Surrogate-model predictions

TiSi2(010) (Cmcm)/monoclinic HfSe3(001) junction
functional: estimated r2SCAN+rVV10
remark: this method failed a lab check: work of separation
W_sep: 1.79 J/m²

hexagonal TiSe(10-10)/tetragonal Bi2MgO6(110) junction
functional: estimated r2SCAN+rVV10
remark: this method failed a lab check: work of separation
W_sep: 3.37 J/m²

Pm-3m ScPt3(100) on Fm-3m ZrO2(110)
functional: estimated r2SCAN+rVV10
remark: this method failed a lab check: work of separation
W_sep: 1.98 J/m²

tetragonal Ca2ZnN2(110)/tetragonal CaZnF4(101) junction
functional: estimated r2SCAN+rVV10
W_sep: 1.88 J/m²

Fe(110) on rutile-structured MgF2(101)
functional: estimated r2SCAN+rVV10
remark: this method failed a lab check: a work of adhesion's change between two substrates
W_sep: 0.99 J/m²

P63/mmc AuSn(0001) on P63/mmc Be(10-11)
functional: estimated r2SCAN+rVV10
W_sep: 2.63 J/m²

cubic Pt(100)/rhombohedral B13C2(01-12) junction
functional: estimated r2SCAN+rVV10
W_sep: 5.05 J/m²

Pm-3m ThRh3(110) on Pnma YScO3(001)
functional: estimated r2SCAN+rVV10
remark: this method failed a lab check: work of separation
W_sep: 2.22 J/m²